# ML estimates (not simulated directly)

ZnxCd1−xSe (x = 0.25)/Zn0.4375Cd0.125Mg0.4375Se heterostructure grown on InP(001)
functional: ML-HSE06 + SOC
remark: this method failed a lab check
conduction-band offset (second layer minus the first layer): 0.70 eV

In0.625Ga0.375As0.9375P0.0625/InAs0.125P0.875 on GaSb(001)
functional: ML-HSE06 + SOC
remark: this method failed a lab check
conduction-band offset (second layer minus the first layer): 0.36 eV

Si1−xSnx (x = 0.0625)/Si1−xGex (x = 0.75) heterostructure grown on Si0.3125Ge0.6875(001)
functional: ML-HSE06 + SOC
remark: this method failed a lab check
conduction-band offset (second layer minus the first layer): 0.55 eV

In0.375Ga0.625As0.4375Sb0.5625/Al0.625Ga0.375Sb on InP(110)
functional: ML-HSE06 + SOC
remark: this method failed a lab check
conduction-band offset (second layer minus the first layer): 0.34 eV

InxAl1−xN (x = 0.125)/MgxZn1−xO (x = 0.25) heterostructure grown on Mg0.3125Zn0.6875O(0001)
functional: ML-HSE06 + SOC
remark: this method failed a lab check
conduction-band offset (second layer minus the first layer): -0.68 eV

CdxMg1−xSe (x = 0.4375)/AlxGa1−xAs (x = 0.8125) heterostructure grown on GaAs(001)
functional: ML-HSE06 + SOC
remark: this method failed a lab check
conduction-band offset (second layer minus the first layer): 0.46 eV

InP/In0.125Ga0.875As0.8125P0.1875 heterostructure grown on GaAs(001)
functional: ML-HSE06 + SOC
remark: this method failed a lab check
conduction-band offset (second layer minus the first layer): 0.11 eV

AlP0.625Sb0.375/In0.3125Ga0.6875P on In0.375Al0.625P(001)
functional: ML-HSE06 + SOC
remark: this method failed a lab check
conduction-band offset (second layer minus the first layer): 0.34 eV

Al0.0625Ga0.9375As0.5625Sb0.4375/In0.25Al0.375Ga0.375As0.25Sb0.75 on InP(001)
functional: ML-HSE06 + SOC
remark: this method failed a lab check
conduction-band offset (second layer minus the first layer): 0.39 eV

In0.1875Al0.4375Ga0.375N/AlxGa1−xN (x = 0.0625) heterostructure grown on Al0.9375Ga0.0625N(0001)
functional: ML-HSE06 + SOC
remark: this method failed a lab check
conduction-band offset (second layer minus the first layer): 0.20 eV

InP0.5Sb0.5/In0.8125Al0.0625Ga0.125As on GaSb(110)
functional: ML-HSE06 + SOC
remark: this method failed a lab check
conduction-band offset (second layer minus the first layer): -0.55 eV

In0.125Al0.625Ga0.25N/Al0.3125Ga0.6875N on AlN(0001)
functional: ML-HSE06 + SOC
remark: this method failed a lab check
conduction-band offset (second layer minus the first layer): 0.11 eV

AlxGa1−xAs (x = 0.9375)/GaAs1−xPx (x = 0.4375) heterostructure grown on InP(001)
functional: ML-HSE06 + SOC
remark: this method failed a lab check
conduction-band offset (second layer minus the first layer): -0.17 eV

GaSb/In0.5Ga0.5As0.875P0.125 heterostructure grown on ZnTe(001)
functional: ML-HSE06 + SOC
remark: this method failed a lab check
conduction-band offset (second layer minus the first layer): -0.76 eV

In0.8125Ga0.1875As0.375P0.625/InxAl1−xAs (x = 0.5625) heterostructure grown on In0.625Al0.375As(001)
functional: ML-HSE06 + SOC
remark: this method failed a lab check
conduction-band offset (second layer minus the first layer): 0.27 eV

Si0.875Ge0.0625Sn0.0625/Ge heterostructure grown on In0.5625Al0.4375P(001)
functional: ML-HSE06 + SOC
remark: this method failed a lab check
conduction-band offset (second layer minus the first layer): 0.45 eV

InxGa1−xAs (x = 0.5)/In0.3125Al0.25Ga0.4375As heterostructure grown on GaAs0.1875Sb0.8125(001)
functional: ML-HSE06 + SOC
remark: this method failed a lab check
conduction-band offset (second layer minus the first layer): 0.30 eV

Sn/Si0.71875Ge0.1875Sn0.09375 heterostructure grown on Ge(110)
functional: ML-HSE06 + SOC
remark: this method failed a lab check
conduction-band offset (second layer minus the first layer): -0.04 eV

GaAs1−xSbx (x = 0.125)/In0.375Ga0.625As0.9375Sb0.0625 heterostructure grown on GaAs(001)
functional: ML-HSE06 + SOC
remark: this method failed a lab check
conduction-band offset (second layer minus the first layer): -0.30 eV

Al0.75Ga0.25As0.1875Sb0.8125/AlP1−xSbx (x = 0.6875) heterostructure grown on In0.125Al0.875Sb(001)
functional: ML-HSE06 + SOC
remark: this method failed a lab check
conduction-band offset (second layer minus the first layer): -0.33 eV

GaAs/GaAs0.5625P0.375Sb0.0625 heterostructure grown on GaAs0.1875P0.8125(001)
functional: ML-HSE06 + SOC
remark: this method failed a lab check
conduction-band offset (second layer minus the first layer): 0.08 eV

GaAs1−xPx (x = 0.3125)/Al0.1875Ga0.8125As0.875P0.125 heterostructure grown on GaAs(110)
functional: ML-HSE06 + SOC
remark: this method failed a lab check
conduction-band offset (second layer minus the first layer): 0.07 eV

AlP/AlP1−xSbx (x = 0.3125) heterostructure grown on InP(001)
functional: ML-HSE06 + SOC
remark: this method failed a lab check
conduction-band offset (second layer minus the first layer): 0.24 eV

In0.3125Al0.6875N/Al0.75Ga0.25N on Mg0.0625Zn0.9375O(0001)
functional: ML-HSE06 + SOC
remark: this method failed a lab check
conduction-band offset (second layer minus the first layer): 1.02 eV

InxGa1−xAs (x = 0.8125)/In0.75Ga0.25As0.25P0.75 heterostructure grown on InP(001)
functional: ML-HSE06 + SOC
remark: this method failed a lab check
conduction-band offset (second layer minus the first layer): 0.37 eV

InxGa1−xP (x = 0.25)/Si1−xGex (x = 0.75) heterostructure grown on GaP(110)
functional: ML-HSE06 + SOC
remark: this method failed a lab check
conduction-band offset (second layer minus the first layer): -0.33 eV

AlxGa1−xAs (x = 0.6875)/AlxGa1−xAs (x = 0.25) heterostructure grown on GaAs(001)
functional: ML-HSE06 + SOC
remark: this method failed a lab check
conduction-band offset (second layer minus the first layer): -0.08 eV

In0.1875Al0.0625Ga0.75As/Al0.8125Ga0.1875As0.4375P0.5625 on GaAs(110)
functional: ML-HSE06 + SOC
remark: this method failed a lab check
conduction-band offset (second layer minus the first layer): 0.13 eV

Hg0.1875Zn0.3125Cd0.5S/AlAs heterostructure grown on GaAs(001)
functional: ML-HSE06 + SOC
remark: this method failed a lab check
conduction-band offset (second layer minus the first layer): 0.88 eV

AlP/In0.1875Ga0.8125Sb on InAs(110)
functional: ML-HSE06 + SOC
remark: this method failed a lab check
conduction-band offset (second layer minus the first layer): 0.55 eV

Si/GaAs heterostructure grown on Si0.75Ge0.25(001)
functional: ML-HSE06 + SOC
remark: this method failed a lab check
conduction-band offset (second layer minus the first layer): 0.51 eV

AlSb/Zn0.9375Mg0.0625Se0.4375S0.5625 heterostructure grown on GaSb(001)
functional: ML-HSE06 + SOC
remark: this method failed a lab check
conduction-band offset (second layer minus the first layer): -0.87 eV